Properties predicted by machine learning for possibly hypothetical materials

1. (10-11) AuCu3S2 surface (R32, #155), from the bulk band edges: ML-HSE06 E_vac − E_VBM 5.89 eV
2. cubic MgPd(110) on a cubic HfPdSn(100) substrate: ML-r²SCAN+rVV10 with HSE06 band edges (remark: this method failed a lab check) n-type SBH 0.19 eV
3. Ni18Bi3SbS16 (I4/mmm, #139): ML-r2SCAN intraband plasma frequency 1.92 eV
4. iridium ditelluride contact to platinum diselenide monolayer: ML-r²SCAN+rVV10 with HSE06 band edges (remark: this method failed a lab check) n-type SBH 0.81 eV
5. Sn2HfCs6S9 (Pm-3m, #221): ML-r2SCAN conduction-band effective mass 0.62 m₀
6. (100) PdPr2ZnO5 surface (P4/mbm, #127): ML-BEEF-vdW, on RPBE's structures BEEF-vdW adsorption energy of OH 0.47 eV
7. YMn2Se (I4_1/amd, #141): ML-r2SCAN bulk elastic modulus 61 GPa
8. Mg2Y4N (Fd-3m, #227): ML-PBEsol bulk elastic modulus 60 GPa
9. Cu3Au(111) on Sr-ended SrZrO3(101) (orthorhombic perovskite structure): ML-r²SCAN+rVV10 with HSE06 band edges n-type SBH 2.11 eV
10. cubic Ni3Ge(111)/tetragonal tin dioxide (110): ML-r²SCAN+rVV10 (remark: this method failed a lab check) work of separation 1.66 J/m^2
11. Al2SbAsO8 (P-3, #147): ML-r²SCAN+rVV10 bulk elastic modulus 151 GPa
12. tungsten diselenide monolayer–Al0.7Ge0.3O1.2N0.3 interface: ML-r²SCAN with hybrid band edges (remark: a learned potential made the glass; this method failed a lab check) conduction band offset (CBO, Al0.7Ge0.3O1.2N0.3 minus WSe2) 0.55 eV